Rough figures, taken from calculations and perturbed at random.

Estimated highest transition-state energy among solute hops for C-vacancy-assisted migration of C-site Ga in diamond-cubic carbon (charge state -2, unpaired electrons: 1) (remark: r2SCAN's barrier changed by -0.39 eV from the smaller supercell to the larger, so it may not be converged in the cell's size) (approximate r²SCAN): 7.52 eV.
The band offset VBM(GaAs) − VBM(Ge) obtained with approximate HSE for the heterojunction formed by GaAs on (110)-oriented Ge is about -0.6 eV.
Estimated (4+/5+) defect level above the top of the valence band for the N_O-Sn_Hf associate in m-hafnia (remark: the host may rearrange around N_O–Sn_Hf(+5)) (approximate r²SCAN): about 0.04 eV.
Note on the Ta_Hf-Y_Hf associate in m-hafnia: binding energy Eb (neutral pair from neutral constituents, isolated defects minus complex) with approximate HSE is 4.5 eV.
The approximate HSE functional places the binding energy Eb (neutral pair from neutral constituents, isolated defects minus complex) for the Al_B-B_N associate in h-boron nitride (No. 194) at about 0.90 eV.
With the approximate HSE06 + SOC functional, the electron Schottky barrier shift ΔφBn for B for Si in plane 3 (site 1, with 4 Si as neighbours) at a contact of amorphous Ni0.50Si0.50 on Si, sample 1 works out to about 0.45 eV.
